Estimates, from a fitted model

# ML-estimated elastic stiffness c_44 [gigapascals]; ML-estimated bulk modulus K [GPa]; ML-estimated shear modulus [gigapascals]; ML-estimated Debye temperature [kelvin]
SnW3, 103, 259, 124, 348
Rb3EuBr6 [Fm-3m], 5.1, 13.9, 6.1, 121
Cs0.5Rb0.5F, 8.3, 27.0, 11.7, 197
Ce0.8Tb0.2O1.875, 61, 192, 80, 441
Zr2Ba4Br3F13, 19.2, 42.3, 20.7, 245
Ti0.9V0.1O2, 86, 202, 85, 683
Co2ZrTe2N, 26.9, 60, 35.0, 256
Co1.55Pt0.45, 101, 203, 85, 366
HgFeB, 39.0, 111, 55, 290
fluorine, 1.66, 4.01, 3.52, 157
Ba0.12Al1.98Zn2.43Fe0.47Si0.6Ge2.4O12, 61, 150, 64, 550
FeCa3N3, 42.5, 89, 44.0, 447
Ge0.02Au0.98 [Fm-3m], 35.2, 169, 24.2, 155
TmTaO4, 60, 169, 78, 403
Na2Br2N2O9, 11.9, 23.4, 12.5, 265
SiPd3, 71, 181, 59, 320
Rh2TeS6, 54, 88, 52, 344
V0.4Nb0.6Si2, 145, 178, 150, 702
Zn0.74Fe0.18Ca0.032Mg0.048Al1.99O4, 141, 212, 103, 756
TlCsCl2 [Fm-3m], 4.09, 15.6, 6.5, 120
SnCd2, 16.2, 45.9, 16.3, 176
Mo3Sb5.3Te1.7, 76, 111, 64, 288
Re0.75Cl0.25, 73, 205, 92, 308
AgInRb2Br6, 9.0, 24.4, 9.4, 146
Pt3CoAl6Lu2, 73, 147, 67, 331
Sb0.9N0.1, 29.1, 43.1, 24.4, 203
Pd0.97Fe0.03, 79, 193, 49.6, 278
Zr0.6Ti0.4B1.97 [P6/mmm], 252, 237, 244, 1007
Ag3S, 21.5, 70, 19.6, 178
Au2Cu4SrO8, 32.2, 109, 34.8, 288
Ba0.4Sr0.6O1.968, 31.2, 77, 37.4, 347
WTl2Cl6, 10.2, 20.3, 9.2, 136